These notes report only estimates from a machine-learned model of what the named methods would give, not calculations or measurements. Some random noise has been added.

The entry for In (101) deposited over Zr at 1.29 monolayer coverage on B-terminated VB2 (0001) (remark: not checked against measurements) records the surrogate r2SCAN relaxed film-substrate work of separation as 2.09 J m-2.
With surrogate r2SCAN+rVV10, the work of separation (relaxed separated slabs minus the joined interface, per unit area, with the impurity on its preferred side) for TiAl (101) on Al-terminated Ti2AlN (0001) with 8.4 atoms of Mn per square nanometre where the two meet (remark: this method has passed no lab check, and failed one on pairs that react) is 3.6 J m-2.
Q: What is the surrogate HSE06 association energy (isolated defects minus complex) for neutral pair from neutral constituents for a defect pair of ruthenium incorporated on the tungsten sublattice and palladium in an interstitial position in 2H-tungsten(IV) selenide? A: about 1.45 eV.
Result for the Cr-Ag pair (Cr_Ge–Ag_i) in zincblende Si0.5Ge0.5 (No. 216, ordered alloy), surrogate HSE06 level, pair binding energy for neutral defects (> 0 is attractive): 2.4 eV.
Within the surrogate HSE06 approximation, the total binding energy for a vacancy with one Sn and two P on neighbouring lattice sites in diamond-cubic Ge (Fd-3m) (remark: all defects neutral) takes the value 3.2 eV.
The surrogate HSE06 data give the E_bind for neutral pair from neutral constituents (positive means attraction) for Ag on Ga's site next to vanadium on Ga's site in β-Ga2O3 (C2/m) as about 3.6 eV.
The surrogate HSE06 binding energy (positive if they attract) (between neutral defects) for interstitial Cr next to interstitial Fe in diamond-cubic Ge (Fd-3m) is 2.23 eV.
The surrogate r2SCAN functional places the interface segregation energy for one Au atom in an interstitial position at the interface of Si (001) with an overlayer of ZrW2 (remark: an idealized interface) at about -3.2 eV.
The surrogate r2SCAN+rVV10 result for the work of separation after relaxation of a film of Pt3Sn (111) on S-terminated Ti2SC (0001) with 0.62 ML of Al at the interface (remark: this method has passed no lab check, and failed one on pairs that react) is 2.7 J m-2.
Next is the Ti_i defect where Na meets Si (001) (remark: an idealized interface), where surrogate r2SCAN puts the solute segregation energy (energy with the dopant at its preferred interface site less that with it in the semiconductor) at -0.9 eV.
With exchange and correlation described by surrogate r2SCAN, the best-site segregation energy for P on a host lattice site at the interface of YC2 on Ge (111) (remark: an idealized interface) is about -1.83 eV.
The surrogate r2SCAN+rVV10 prediction for the relaxed work of separation (cost per unit area of detaching the film, with the impurity on the more favourable face) of Zr-terminated Zr2SnC (0001) covered first with 10.2 C atoms per square nanometre and then with CuZn (110) (remark: this method has passed no lab check, and failed one on pairs that react) is about 2.6 J m-2.
Q: What is the surrogate r2SCAN interfacial work of separation (both surfaces relaxed, impurity retained by the one that binds it more strongly) for the Cr (110)-on-Y2O3 (110) interface carrying O at a dose of 5.1e14 cm^-2 (remark: not checked against measurements)? A: 0.92 J m-2.
The relaxed work of separation (impurity left on the energetically preferred surface) obtained with surrogate r2SCAN for the Bi (0001)/corundum-structured Al2O3 (0001) boundary decorated with Cl impurities at 1.1e15 cm⁻² (remark: not checked against measurements) is 0.57 J m-2.
Here the binding energy (positive if they attract) (between neutral defects) for N on Ge's site next to Ru on Ge's site in zinc-blende SiGe (F-43m, an ordered alloy) is given by surrogate HSE06 as 1.5 eV.
The surrogate HSE06 value of the binding energy of the added interstitial for the defect in Si made by adding the Ta_i defect to a vacant site bordered by four Zn in substitutional positions (remark: all defects neutral) is 1.9 eV.
We report the surrogate HSE06 E$_{b}$ for neutral pair from neutral constituents (energy released on pairing) for In on Si's site next to interstitial Ru in zinc-blende SiGe (F-43m, an ordered alloy) as 1.1 eV.
With surrogate r2SCAN, the relaxed film-substrate work of separation for Al (111) in contact with Ti-terminated TiB2 (0001) across an interface containing O at an areal density of 9.0 nm^-2 (remark: not checked against measurements) is about 1.9 J m-2.
